Values estimated by a neural network for materials that may not exist (not simulated directly).

| Formula | Functional | Interface energy [J/m²] |
|---|---|---|
| 4H-SiC(000-1)–Ni₂Ge interface | ML-r2SCAN meta-GGA | 1.42 |
| β-Ga₂O₃(-201)–TiIr interface | ML-r2SCAN meta-GGA | -1.91 |
| AlAs(001)–V₃Pt interface | ML-r2SCAN meta-GGA | 1.15 |
| RhAs on In2AsP(001) | ML-r2SCAN meta-GGA | 0.72 |
| H-terminated diamond(111)–PtSi interface | ML-r2SCAN meta-GGA | 0.29 |
| MoSi2 on H-terminated diamond(110) | ML-r2SCAN meta-GGA | 1.44 |
| Si(110)–Au₃Cu interface | ML-r2SCAN meta-GGA | 0.53 |
| AlGaAs₂(110)–Co₂Si interface | ML-r2SCAN meta-GGA | 1.58 |
| GaN(000-1)–Zr₂Cu interface | ML-r2SCAN meta-GGA | -1.11 |
| InAlP₂(001)–PtAl₂ interface | ML-r2SCAN meta-GGA | 0.89 |
| AlAs(110)–ScGa₂ interface | ML-r2SCAN meta-GGA | 0.54 |
| 4H-SiC(000-1)–Mo₃Si interface | ML-r2SCAN meta-GGA | 2.21 |
| InP(110)–La₅Si₃ interface | ML-r2SCAN meta-GGA | -1.49 |
| InGaP₂(001)–ErSb interface | ML-r2SCAN meta-GGA | 0.02 |
| Cd₂SeTe(001)–Ta₂B interface | ML-r2SCAN meta-GGA | 1.18 |
| GaN(000-1)–VNi₃ interface | ML-r2SCAN meta-GGA | 1.99 |